triclinic Al₄Ga₂CoRh₅ [P1] by ML-r2SCAN => formation enthalpy -0.83 eV/atom
monoclinic CsHf₄O₇N [C2/c] by ML-PBEsol => formation enthalpy -3.03 eV/atom
Sc6Ni2Si [Immm] by ML-r2SCAN => formation enthalpy -0.44 eV/atom
ThOCl2 [P63/mmc] by ML-HSE06+D3 => formation enthalpy -3.11 eV/atom
tetragonal Hf₃Zr₃TaOs₂ [I4mm] by ML-r2SCAN => formation enthalpy -0.28 eV/atom
tetragonal Cs₂TlTe₂F₁₀ [P4/mbm] by ML-r2SCAN => formation enthalpy -2.33 eV/atom
Li2Cr2TiS6 [P-31m] by ML-r2SCAN => formation enthalpy -1.34 eV/atom
monoclinic Mn₅Ga [C2/m] by ML-r2SCAN => formation enthalpy -0.09 eV/atom